Properties predicted by machine learning (not simulated directly):

## Zr5Ti4Zn12In6Ag3 in P-3, no. 147
ML-r2SCAN results
absorption of a small sphere in water (700 to 1350 nm): 4.58 μm²/μm³

## melt-quenched amorphous Ti19W81
ML-r2SCAN results
remark: a learned potential made the glass
mean coordination: 12.9